Surrogate-model predictions for materials that may not exist.

Calculations on an Au(111)/ThO₂(111) stack with ML-r2SCAN+rVV10 with HSE06 band edges yield an n-type Schottky barrier of 3.35 eV.
Calculations on Sr₅Ni₂GeP₅ (I4/mmm, tetragonal) with ML-PBEsol + spin-orbit coupling yield a ρ(300 K) of 61 uOhm cm.
Calculations on the interchange of one Sc atom and one La atom in La₃ScO₆ (R3̄, rhombohedral) (charge: 0) with ML-r2SCAN yield a formation energy of a close antisite pair of 1.31 eV.
With ML-r2SCAN+U, we obtain for Fe₃Ga₅O₁₂ (C2/m, monoclinic) a formation enthalpy of -1.98 eV atom⁻¹.
With ML-r2SCAN+rVV10, we obtain for the (110) surface plane of Rb₃Sc₂NpS₆ (C2/m, monoclinic) an ionisation energy of 2.67 eV.
With ML-r2SCAN, we obtain for ZrPd₉Si₂ (P4/mmm, tetragonal) an estimated energy gap of 0.00 eV.
Calculations on the Nb impurity in Ir at T = 600 K with ML-r2SCAN yield a GB segregation free energy of -0.33 eV.
With ML-r2SCAN, we obtain for a single cobalt impurity atom in body-centered tetragonal In a heat of solution ΔH_sol from the pure element of 1.48 eV.
With ML-RPBE, we obtain for the (211) surface of Ge3AlH3 (Pm-3n) an E_ads(O) from RPBE of -0.39 eV.
Calculations on the (3-2-12) surface of Pd5Ge4 (R-3) with ML-r2SCAN yield a work function Φ of 4.71 eV.
Calculations on Si(110) (Fd3̄m) covered by BaMgF₄(010) (Cmc2₁) with ML-r2SCAN+rVV10 (remark: this method failed a lab check) yield a work of separation of 0.54 J/m^2.
Calculations on Rb₂TiTeS₂ (Cmcm, orthorhombic) with ML-r2SCAN+rVV10 yield an effective mass of holes of 0.67 m_e.